These calculated values have been blurred a little, so none is exact

| compound | space group | case | theory | result |
|---|---|---|---|---|
| β-Ga2O3 | - | single Sn atom replacing Ga adjacent to substitutional Zn on the Ga site | approximate HSE06 | binding energy (positive if they attract) (between neutral defects) 3.58 eV |
| hexagonal La2O3 | - | extra, interstitial oxygen atom beside a zirconium atom occupying a lanthanum site | approximate HSE06 | binding energy (positive if they attract) (Zr_La(+1) + O_i(-2) → Zr_La–O_i(-1)) 1.23 eV |
| wurtzite AlN | P63mc | Ge atom occupying an Al site beside C substituting for N | approximate HSE06 | reaction energy gain for C_N(0) + Ge_Al(+1) → C_N–Ge_Al(+1) 0.37 eV |
| zinc-blende GaAs | F-43m | nearest-neighbour configuration of the Sn-on-Ga substitution and the H interstitial | approximate HSE06 | neutral binding energy 1.41 eV |